Surrogate-model predictions

[ML-estimated r²SCAN+rVV10] P4₂/mnm IrO₂ (101)/I4/mmm Cs₂HgO₂ (001) junction (remark: this method failed a lab check: work of separation): work of separation = 0.54 J/m²